Learned estimates of DFT results for possibly hypothetical materials (not calculations):

crystal; space group; system; theory; ionization potential [eV]
Cu₂Si₃Ge₄O₁₅; Pca2₁; (010)-oriented surface, from the bulk band edges; ML-r²SCAN; 6.25